# Machine-learning estimates for possibly hypothetical materials

* amorphous As29Ag33Si38: ML-r2SCAN (remark: a learned potential made the glass) static dielectric constant 20.7
* PbCa2S3(0001) surface (space group P-3m1, trigonal): ML-r2SCAN ionization energy 4.85 eV
* CdMg4Te5 (space group I-4, tetragonal): ML-HSEsol static dielectric constant 7.7
* CdDy6Ca2O12 (space group Pnma, orthorhombic): ML-r2SCAN static dielectric constant 22.8
* amorphous Ge6Mg41Sb53: ML-r2SCAN+rVV10 (remark: a learned potential made the glass) density 4.75 g/cm³
* stack of two Nb2NiSe6 monolayers: ML-r2SCAN+rVV10 (remark: this method failed a lab check) work of separation 0.347 J/m²
* CoLa2 (space group R-3m, rhombohedral): ML-r2SCAN bulk modulus 26.4 GPa
* Al3Ti6AsP2O24 (space group Immm, orthorhombic): ML-r2SCAN predicted band gap 2.04 eV